At the ML-r2SCAN+rVV10 with HSE06 band edges level, a sulfur-on-lutetium antisite defect in rhombohedral CsLuS2 (space group R-3m) (in the growth that favours it most) (remark: further charges may be stable) shows a formation energy for E_F in the middle of the band gap of 2.67 eV.
At the ML-r2SCAN+rVV10 with HSE06 band edges level, a thallium-on-germanium antisite defect in trigonal Tl4Ge7S3 (space group P-3m1) (in the growth that favours it most) (remark: further charges may be stable) shows a formation energy for E_F in the middle of the band gap of 0.91 eV.
According to ML-r2SCAN+rVV10 with HSE06 band edges, a selenium vacancy in orthorhombic HgBeSe2 (space group Pna21) (in the growth that favours it most) (remark: further charges may be stable) has a formation energy for E_F in the middle of the band gap of 1.45 eV.
According to ML-r2SCAN+rVV10 with HSE06 band edges, a cobalt substitutional on zinc in orthorhombic CsTbZnSe3 (space group Cmcm) (in the growth that favours it most) (remark: further charges may be stable) has a formation energy for E_F in the middle of the band gap of 0.15 eV.
According to ML-r2SCAN with HSE06 band edges, Ca vacancy in CaB4O7 (space group Pmn21) (in the growth that favours it most) (remark: further charges may be stable) has a formation energy for E_F in the middle of the band gap of -1.20 eV.
At the ML model of the study of a defect (r2SCAN, against HSE06's band edges) level, hydrogen in an interstitial position in monoclinic MgMo2O7 (space group P21/c) (remark: further charges may be stable) shows an E_f(defect) at E_F = (E_V + E_C)/2 for the most favorable chemical potentials of 0.35 eV.
At the ML-r2SCAN+rVV10 with HSE06 band edges level, a lithium substitutional on cadmium in orthorhombic ordered Hg0.25Cd0.75Se (space group Pmn21) (in the growth that favours it most) (remark: further charges may be stable) shows a formation energy for E_F in the middle of the band gap of 0.38 eV.
According to ML-r2SCAN with HSE06 band edges, a nickel substitutional on lanthanum in hexagonal La3CuGeS7 (space group P63) (in the growth that favours it most) (remark: further charges may be stable) has a formation energy for E_F in the middle of the band gap of 1.54 eV.
At the ML-r2SCAN with HSE06 band edges level, a fluorine substitutional on oxygen in orthorhombic LaSb3O9 (space group Cmcm) (in the growth that favours it most) (remark: further charges may be stable) shows a formation energy for E_F in the middle of the band gap of -0.34 eV.
According to ML-r2SCAN with HSE06 band edges, an oxygen vacancy in trigonal MgNiO2 (space group P3m1) (in the growth that favours it most) (remark: further charges may be stable) has a formation energy for E_F in the middle of the band gap of 2.15 eV.
At the ML-r2SCAN with HSE06 band edges level, lithium in an interstitial position in orthorhombic ZnAs (in the growth that favours it most) (remark: further charges may be stable) shows a formation energy for E_F in the middle of the band gap of 1.04 eV.
At the ML-r2SCAN with HSE06 band edges level, hydrogen in an interstitial position in monoclinic BiTaO4 (space group P2/c) (in the growth that favours it most) (remark: further charges may be stable) shows a formation energy for E_F in the middle of the band gap of 0.43 eV.
At the ML-r2SCAN with HSE06 band edges level, a native oxygen interstitial in triclinic LaAl3O6 (space group P-1) (in the growth that favours it most) (remark: further charges may be stable) shows a formation energy for E_F in the middle of the band gap of 1.26 eV.
According to an ML model of the study of a defect (r2SCAN, against HSE06's band edges), hydrogen in an interstitial position in triclinic K3SbO (space group P1) (remark: further charges may be stable) has an E_f(defect) at E_F = (E_V + E_C)/2 for the most favorable chemical potentials of 0.86 eV.
At the ML model of the study of a defect (r2SCAN, against HSE06's band edges) level, a silicon substitutional on niobium in rhombohedral Li8VNb7O24 (space group R3) (remark: further charges may be stable) shows an E_f(defect) at E_F = (E_V + E_C)/2 for the most favorable chemical potentials of 0.79 eV.
According to ML-r2SCAN with HSE06 band edges, a lanthanum substitutional on calcium in orthorhombic CaBi2Sb2O9 (space group Cmc21) (in the growth that favours it most) (remark: further charges may be stable) has a formation energy for E_F in the middle of the band gap of -0.56 eV.